Properties predicted by machine learning for known or invented materials (not calculations)

[ML-r2SCAN] calcium/a-Al2O3 (remark: a learned potential made the glass): unrelaxed W_sep = 2.82 J m-2
[ML-r2SCAN] W3Mn/a-ZrO2 (remark: a learned potential made the glass): unrelaxed W_sep = 3.18 J m-2
[ML-r2SCAN] HfCu on amorphous HfSiO4 (remark: a learned potential made the glass): unrelaxed W_sep = 2.37 J m-2
[ML-r2SCAN] crystalline NbTaN2 on amorphous ZrO2 (remark: a learned potential made the glass): unrelaxed W_sep = 2.14 J m-2
[ML-r2SCAN] crystalline W3Mo/a-HfSiO4, interfacial oxygen 4.5 nm⁻² (remark: a learned potential made the glass): unrelaxed W_sep = 1.62 J m-2
[ML-r2SCAN] V3Al/a-Al2O3 (remark: a learned potential made the glass): unrelaxed W_sep = 2.00 J m-2
[ML-r2SCAN] Zr3Ir on amorphous ZrO2 (remark: a learned potential made the glass): unrelaxed W_sep = 3.95 J m-2
[ML-r2SCAN] crystalline MoNbN2 on amorphous ZrO2 (remark: a learned potential made the glass): unrelaxed W_sep = 2.32 J m-2
[ML-r2SCAN] Ir3Zr/a-HfO2, interfacial oxygen 4.5 nm⁻² (remark: a learned potential made the glass): unrelaxed W_sep = 3.62 J m-2
[ML-r2SCAN] PtSi3/a-Al2O3, interfacial oxygen 4.5 nm⁻² (remark: a learned potential made the glass): unrelaxed W_sep = 2.57 J m-2
[ML-r2SCAN] ZnIr/a-HfO2 (remark: a learned potential made the glass): unrelaxed W_sep = 1.48 J m-2
[ML-r2SCAN] crystalline HfMoC2/a-Al2O3 (remark: a learned potential made the glass): unrelaxed W_sep = 1.42 J m-2
[ML-r2SCAN] BeLu/a-HfO2, interfacial oxygen 2 nm⁻² (remark: a learned potential made the glass): unrelaxed W_sep = 4.00 J m-2
[ML-r2SCAN] IrRh/a-Al2O3, interfacial oxygen 4.5 nm⁻² (remark: a learned potential made the glass): unrelaxed W_sep = 1.67 J m-2
[ML-r2SCAN] crystalline PdNbN2/a-Al2O3 (remark: a learned potential made the glass): unrelaxed W_sep = 1.45 J m-2
[ML-r2SCAN] largely disordered Zn3Ca on amorphous HfO2 with 7 O/nm² between them (remark: a learned potential made the glass): unrelaxed W_sep = 3.21 J m-2
[ML-r2SCAN] Ni3Hf/a-HfSiO4 (remark: a learned potential made the glass): unrelaxed W_sep = 1.64 J m-2
[ML-r2SCAN] largely disordered Pb3Ru/a-HfSiO4 (remark: a learned potential made the glass): unrelaxed W_sep = 0.24 J m-2
[ML-r2SCAN] Mg3La/a-HfO2, interfacial oxygen 7 nm⁻² (remark: a learned potential made the glass): unrelaxed W_sep = 3.24 J m-2
[ML-r2SCAN] largely disordered PbTa on amorphous Al2O3 (remark: a learned potential made the glass): unrelaxed W_sep = 0.59 J m-2
[ML-r2SCAN] Ru3Ni/a-HfSiO4 (remark: a learned potential made the glass): unrelaxed W_sep = 1.09 J m-2
[ML-r2SCAN] Rh3Sr on amorphous SiO2 (remark: a learned potential made the glass): unrelaxed W_sep = 1.56 J m-2
[ML-r2SCAN] W3Zr/a-ZrO2 (remark: a learned potential made the glass): unrelaxed W_sep = 3.57 J m-2
[ML-r2SCAN] Au3Ti on amorphous ZrO2 with 2 O/nm² between them (remark: a learned potential made the glass): unrelaxed W_sep = 2.96 J m-2
[ML-r2SCAN] CoTl/a-HfO2, interfacial oxygen 2 nm⁻² (remark: a learned potential made the glass): unrelaxed W_sep = 1.11 J m-2
[ML-r2SCAN] crystalline V3HfC4/a-HfO2, interfacial oxygen 2 nm⁻² (remark: a learned potential made the glass): unrelaxed W_sep = 2.86 J m-2
[ML-r2SCAN] crystalline Mo3WN4/a-Al2O3 (remark: a learned potential made the glass): unrelaxed W_sep = 1.68 J m-2
[ML-r2SCAN] IrMo/a-HfO2, interfacial oxygen 7 nm⁻² (remark: a learned potential made the glass): unrelaxed W_sep = 2.84 J m-2
[ML-r2SCAN] crystalline TaZrN2/a-Al2O3, interfacial oxygen 7 nm⁻² (remark: a learned potential made the glass): unrelaxed W_sep = 4.07 J m-2
[ML-r2SCAN] Ni3Au/a-HfO2 (remark: a learned potential made the glass): unrelaxed W_sep = 1.30 J m-2
[ML-r2SCAN] crystalline Ti3TaN4 on amorphous HfO2 with 7 O/nm² between them (remark: a learned potential made the glass): unrelaxed W_sep = 4.74 J m-2
[ML-r2SCAN] triiron aluminide/a-SiO2 (remark: a learned potential made the glass): unrelaxed W_sep = 1.14 J m-2